Estimates from a network trained on simulations.

Compound, Symmetry, Case, Theory, Remark, Result
ZnNi3S4, Pca21, -, ML-r2SCAN+rVV10, -, log-log slope of magnetic moment versus volume 1.72
V6Fe6N, Fd-3m, -, ML-r2SCAN, -, "lowest energy among non-FM spin configurations, referenced to FM 0 meV per magnetic atom"
Ba2Mg4U9Fe9Sb16, I-43d, -, ML-PBEsol, -, absolute spin polarisation at the Fermi level 58.4 %
a-Si0.53Ga0.3Ti0.11Ta0.06, -, -, ML-r2SCAN, a learned potential made the glass, average bond length 2.566 Å
Sc3NiZn8, P-6m2, -, ML-r2SCAN, -, log-log slope of magnetic moment versus volume 0.88
Ta2Hg, I4/mmm, -, ML-r2SCAN, -, width of the widest forbidden frequency range between phonon bands 2 cm-1
AgBiO2, R-3m, -, ML-r2SCAN, -, effective mass of electrons along the crystallographic c axis 0.51 mₑ
a-Zr0.8W0.2O2.2, -, -, ML-r2SCAN+rVV10, a learned potential made the glass, average bond length 2.085 Å
Mg2VMoO6, C2/c, -, ML-HSE06, -, predicted minimum direct band gap 1.69 eV
TlAg5Se3, P42/mnm, -, ML-r2SCAN+rVV10, -, mh (∥ ab) 0.66 mₑ
K2SnCl4, Pbam, 300 K, ML-r2SCAN+U, -, median group velocity of heat-carrying phonons 1.72 km/s
MnAu6Zn, Cmce, -, ML-r2SCAN, -, RMS Fermi velocity 8.0 ×10⁵ m/s
PdTlTiBi3, P21/m, -, ML-r2SCAN+rVV10, -, lowest plasmon frequency 13.3 eV
AcRbCr2O8, P-3m1, -, ML-r2SCAN, -, VB1–VB2 splitting 0.003 eV
Cr3Fe2Co6Mo, R-3m, "Va_Mo[0] center, Mo-rich growth conditions", ML-r2SCAN, -, defect formation energy (no ionic relaxation) 2.40 eV
"Fm-3m NbC (100)/Pm-3m TiIr3 (100), lattice match 4", -, -, ML-r2SCAN+rVV10, -, contact potential across the interface -1.45 eV
MoSi2/ZnO (000-1) interface, -, -, ML-r2SCAN with HSE06 band edges, this method failed a lab check, p-type Schottky barrier 2.45 eV
Pm-3m PrCd(110) on I4/mmm Ba2SnO4(001), -, -, ML-r2SCAN+rVV10, -, dipole-induced potential shift at the interface 2.84 eV
Th4P6Pd3Rh3S2, P-3m1, -, ML-r2SCAN, -, imaginary part of the dielectric constant due to interband transitions at 0.5 eV 32.0
ScMgZn4Ga2, P4/mmm, -, ML-r2SCAN, -, "optical dielectric constant (imaginary part, 633 nm) 34.3"
KZnAuSe2, Cmme, 300 K, ML-r2SCAN+rVV10, -, median group velocity of heat-carrying phonons 1.29 km/s
Ga2RuO5, P21/c, -, ML-r2SCAN, -, splitting between the top valence band and the next same-spin band 0.007 eV
Cu2SnGeAs4, I-42d, -, ML-r2SCAN, -, ρλ product along the best axis 17.3 ×10⁻¹⁶ Ω m²
Ba4Dy2CoSeO7, P2/c, 300 K, ML-r2SCAN, -, median mean free path of heat-carrying phonons 13.4 nm
NiPd6Zn5, Cmmm, -, ML-r2SCAN, -, unscreened Drude plasma energy 4.45 eV
Ce3As2Cu2, C2/m, -, ML-r2SCAN+rVV10, -, intensity reflection coefficient at 650 nm 42.5 %
PtLaMo, P4/nmm, -, ML-r2SCAN, -, smallest principal value of unscreened ħω_p 3.09 eV
La3Sc7Co4B2Ru, Cmmm, -, ML-r2SCAN, -, imaginary part of the dielectric constant due to interband transitions at 3 eV 14.5
chalcopyrite AuInTe2, -, -, ML-r2SCAN, -, absorptive part ε2 of the interband dielectric function averaged from 800 to 2500 nm 6.0
Ti12PC3Se2S6, C2221, -, ML-r2SCAN, -, imaginary part of the dielectric constant due to interband transitions at 1 eV 33.3
Ca2InMnN2, C2/c, (11-1) surface, ML-r2SCAN, -, mean in-plane tensile surface stress 0.62 N/m
NiVOF4, Fdd2, -, ML-r2SCAN+U, -, phonon free energy at 50 K 60.0 meV/atom